Surrogate-model predictions

At the ML-estimated HSE06 level, an Al atom occupying a Hf site next to a Cu_i interstitial in monoclinic HfO2 (remark: shallow levels aren't counted) shows a thermodynamic charge transition level (0/-2) from the valence band of 5.15 eV.